# Properties predicted by machine learning for real and hypothetical materials

BaMnO$_2$I in Cmcm, at a temperature of 300 K
functional: ML-r2SCAN+U
cutoff frequency for 50% of the phonon heat transport: 76.5 cm-1